{"formula": "MoGa7In43Sc14Zr6", "sg": "R-3m, #166", "xc": "ML-r2SCAN", "volume-specific absorption cross-section σ_abs/V of a small sphere in H₂O (400–700 nm) [μm²/μm³]": 11.7}
{"formula": "Ga3Pt4TaSr2", "sg": "P-4m2, #115", "xc": "ML-r2SCAN", "estimated band gap including spin-orbit coupling [eV]": 0.00}